Machine-learning estimates, not calculations

* 4H-SiC (P63mc), Sc on C's site next to Ti on Si's site: estimated DFT-HSE06 E_bind (Fermi energy at the conduction band edge, positive = bound) 0.55 eV
* polar orthorhombic HfO2 (Pca2_1, No. 29), N interstitial migration, q = -3: surrogate DFT-r2SCAN migration barrier 1.33 eV